Machine-learning estimates, not calculations

ML-r2SCAN+rVV10 predicts that P-3m1 AgScSe2(10-12) on C2/c Al2Ge2O7(11-1) has an interfacial work of separation of 0.66 J m-2.
ML-r2SCAN+rVV10 gives orthorhombic KAs(010) deposited on cubic BaSnO₃(110) an interfacial work of separation of 0.61 J m-2.
ML-r2SCAN+rVV10 predicts that hexagonal Be(0001) deposited on body-centered cubic Nb(100) has an interfacial work of separation of 3.56 J m-2.
ML-r2SCAN+rVV10 predicts that Ag(111) on TiSi-terminated Mn5Si3-structured Ti₅Si₃(0001) (remark: this method has passed no lab check, and failed one on pairs that react) has an interfacial work of separation of 2.29 J m-2.
ML-r2SCAN+rVV10 predicts that Fe(110) on Si-terminated W5Si3-structured W₅Si₃(110) (remark: this method has passed no lab check, and failed one on pairs that react) has an interfacial work of separation of 4.36 J m-2.
ML-r2SCAN+rVV10 gives body-centered cubic K(100) deposited on tetragonal Cr₅B₃(001) an interfacial work of separation of 1.15 J m-2.
ML-r2SCAN+rVV10 predicts that orthorhombic PtGe₂(110) deposited on tetragonal YSi₂(001) has an interfacial work of separation of 1.83 J m-2.
ML-r2SCAN+rVV10 predicts that trigonal Ag₂F(01-11) deposited on tetragonal CuAu(001) has an interfacial work of separation of 2.31 J m-2.
ML-r2SCAN+rVV10 predicts that Pca21 PtGeSe(100) on Pbam PbZrO3(001) has an interfacial work of separation of 1.15 J m-2.
ML-r2SCAN+rVV10 predicts that F-43m ZnSe(110) on I-42m Ag2ZnSnS4(001) has an interfacial work of separation of 0.37 J m-2.
ML-r2SCAN+rVV10 gives cubic LaRu₂(111) deposited on β-TeO₃(01-12) (remark: this method failed a lab check: work of separation) an interfacial work of separation of 4.88 J m-2.
ML-r2SCAN+rVV10 gives Pmc21 AlGaN2(100) [wurtzite (11-20)] on P3121 AlPO4(10-10) an interfacial work of separation of 1.48 J m-2.
ML-r2SCAN+rVV10 gives orthorhombic Cr₃C₂(001) deposited on tetragonal AgAlSe₂(101) (remark: this method failed a lab check: work of separation) an interfacial work of separation of 2.14 J m-2.
ML-r2SCAN+rVV10 gives Pm-3n W(100) on Pm-3m Cu3Au(100) an interfacial work of separation of 4.84 J m-2.
ML-r2SCAN+rVV10 gives Pnma LaYO3(100) on R-3m KTbS2(10-14) an interfacial work of separation of 0.94 J m-2.
ML-r2SCAN+rVV10 gives cubic TiRu(100) deposited on tetragonal Mn₃Ga(001) an interfacial work of separation of 4.21 J m-2.
ML-r2SCAN+rVV10 gives orthorhombic GeSe(100) deposited on tetragonal Cu₂HgSiTe₄(110) an interfacial work of separation of 0.36 J m-2.
ML-r2SCAN+rVV10 predicts that fcc Cu(100) deposited on orthorhombic TiGe₂(010) has an interfacial work of separation of 2.52 J m-2.
ML-r2SCAN+rVV10 predicts that rhombohedral PdCoO₂(0001) deposited on orthorhombic SiS₂(010) (remark: this method failed a lab check: work of separation) has an interfacial work of separation of 1.98 J m-2.
ML-r2SCAN+rVV10 predicts that Fdd2 Y3Ge5(001) on Pm-3m KMgF3(100) (remark: this method failed a lab check: work of separation) has an interfacial work of separation of 0.45 J m-2.
ML-r2SCAN+rVV10 predicts that hexagonal Sm(0001) deposited on rhombohedral La₄Ti₃O₁₂(0001) (remark: this method failed a lab check: work of separation) has an interfacial work of separation of 1.76 J m-2.
ML-r2SCAN+rVV10 predicts that Al(001) on GeO₂(0001) (quartz type) (remark: this method failed a lab check: a work of adhesion's change between two substrates) has an interfacial work of separation of 0.27 J m-2.
ML-r2SCAN+rVV10 predicts that Cu3Au-type NbIr₃(110) deposited on orthorhombic Bi₂S₃(100) (remark: this method failed a lab check: work of separation) has an interfacial work of separation of 2.31 J m-2.
ML-r2SCAN+rVV10 gives P42/nmc HfO2(001) on Pm-3m ScF3(100) an interfacial work of separation of 1.43 J m-2.